Approximate values from a learned model for possibly hypothetical materials (not calculations).

| Compound | Symmetry | System | Method | Remark | Result |
|---|---|---|---|---|---|
| amorphous Ge24As11Ga34Se31 | - | - | ML-HSE06 | a learned potential made the glass | predicted gap without tail states 1.96 eV |
| sodium bismuth sulfide (NaBiS₂) | Fd3̄m, #227 | (100) facet | an ML model of the study of adsorption in HSE06 (starting from r2SCAN's structures) | - | adsorption energy of H by HSE06 0.84 eV |